Surrogate-model predictions

Crystal	Functional	W_sep [J m-2]
NaTl-type LiGa(111) deposited on hexagonal NiSb(101̄0)	surrogate r²SCAN+rVV10	1.41
P63/mmc LiO(10-12) on I41/amd ScVO4(110)	surrogate r²SCAN+rVV10	1.25
fcc Au(100) deposited on perovskite Ti₃AlC(110)	surrogate r²SCAN+rVV10	4.35
cubic ZrC(100) deposited on fcc Pt(100)	surrogate r²SCAN+rVV10	3.97